# Surrogate-model predictions (not calculations)

Q: What does ML-DFT-r2SCAN give for the (103) surface of Nb14MoIn (P4/mmm)?
A: The surface energy is 2.32 J m-2.

Q: What does ML-DFT-PBEsol give for tantalum carbide (TaC) (Fm-3m)?
A: The intrinsic resistivity at 300 K is 14.2 μΩ·cm.

Q: What does ML-r2SCAN+rVV10 give for monolayer SnS on Re(0001)?
A: The unrelaxed W_sep is 2.66 J m-2.

Task: estimate the ML-DFT-HSE06 result for Ga2TeS2(1 1 0) surface (I41md) (from the bulk band edges).
Answer: valence band maximum below the vacuum level 6.06 eV

Task: estimate the ML-DFT-HSE06 result for Se vacancy in Sc3BeInSbAsSe3 (C2) (remark: further charges may be stable).
Answer: trap level Et − Ev (0/+) 0.57 eV

Task: estimate the ML-DFT-r2SCAN result for RbCr3O8 (P-3).
Answer: ΔEf -2.05 eV atom⁻¹

Q: What does ML-DFT-r2SCAN give for non-crystalline In0.83Sc0.17O1.5 (remark: a learned potential made the glass)?
A: The εs is 16.7.

Task: estimate the ML-r2SCAN+U and HSE06 result for barium iron niobate (Ba2FeNbO6) (Fm-3m).
Answer: ε∞ 5.09

Task: estimate the ML-r2SCAN with hybrid band edges result for Tb0.9Ta0.1O1.37N0.15 on a MoS2 monolayer substrate (remark: a learned potential made the glass; this method failed a lab check; 4f levels left out).
Answer: conduction band offset (insulator relative to the semiconductor) 3.11 eV

Q: What does ML-DFT-r2SCAN give for the (012) surface of MnCoRu6 (Pmm2)?
A: The energy of adsorption of H2O (r²SCAN meta-GGA) is -0.63 eV.

Task: estimate the ML-DFT-r2SCAN result for TmZr3U2Si3 (Ima2).
Answer: modulus of rigidity 60 GPa

Task: estimate the ML-DFT-r2SCAN result for Ba4GaNbO8 (Cmmm).
Answer: ε∞ 4.29